Approximate values: calculated results with some random noise added.

The approximate r2SCAN meta-GGA result for the solute segregation energy ΔE_seg referenced to a bulk-like site in Ge of Ga_Ge or Ga_Si at the Si0.5Ge0.5/Ge(001) heterointerface (impurity sheet density 1.55×10¹⁴ cm⁻²) (remark: the alloy is an ordered stand-in) is about 0.1 eV.
The table lists the approximate r2SCAN meta-GGA solute segregation energy ΔE_seg referenced to a bulk-like site in Si for the hydrogen interstitial defect at the interface formed by Si0.75Ge0.25 on the (001) face of silicon (impurity sheet density 1.69×10¹⁴ cm⁻²) (remark: the alloy is an ordered stand-in) as about 0.0 eV.
Approximate r2SCAN meta-GGA | phosphorus substituted for arsenic at the interface of In0.5Al0.5As grown on In0.5Ga0.5As(001) (impurity sheet density 1.44×10¹⁴ cm⁻²) | impurity segregation energy (interface minus bulk In0.5Al0.5As) | 0.00 eV
Note that the approximate HSE06 hybrid DFT impurity segregation energy (interface minus bulk GaN) for Al- or Ga-site Mg at the AlN-on-GaN(0001) interface (impurity sheet density 2.85×10¹⁴ cm⁻²) is -0.08 eV.
The approximate HSE06 hybrid DFT number for the solute segregation energy ΔE_seg referenced to a bulk-like site in Si of Te substituting for Ge or Si at the Si0.5Ge0.5/Si(111) heterointerface (impurity sheet density 1.95×10¹⁴ cm⁻²) (remark: the alloy is an ordered stand-in) is -0.01 eV.
Q: What is the approximate HSE06 hybrid DFT impurity segregation energy (interface minus bulk In0.5Ga0.5As) for Cl as an interstitial at the interface of In0.5Al0.5As on In0.5Ga0.5As(001) (1.44×10¹⁴ per cm²)? A: -0.25 eV.
With exchange and correlation described by approximate r2SCAN meta-GGA, the impurity segregation energy (interface minus bulk Si0.75Ge0.25) for the hydrogen interstitial defect at the interface formed by Si0.75Ge0.25 on the (001) face of silicon (impurity sheet density 1.69×10¹⁴ cm⁻²) (remark: the alloy is an ordered stand-in) is about -0.04 eV.
Going by approximate r2SCAN meta-GGA, the solute segregation energy ΔE_seg referenced to a bulk-like site in Si for Bi substituting for Ge or Si at the Si/Si0.75Ge0.25(001) interface (impurity sheet density 0.83×10¹⁴ cm⁻²) (remark: the alloy is an ordered stand-in) should be about -0.02 eV.
As for Tl in place of Ge or Si at the interface of Ge on Si(001) (0.84×10¹⁴ per cm²), the solute segregation energy ΔE_seg referenced to a bulk-like site in Ge with approximate r2SCAN meta-GGA comes out at about 0.06 eV.
With approximate r2SCAN meta-GGA, the impurity segregation energy (interface minus bulk Si0.5Ge0.5) for the fluorine interstitial defect at the interface formed by Si0.5Ge0.5 on the (001) face of germanium (impurity sheet density 1.55×10¹⁴ cm⁻²) (remark: the alloy is an ordered stand-in) is 0.0 eV.
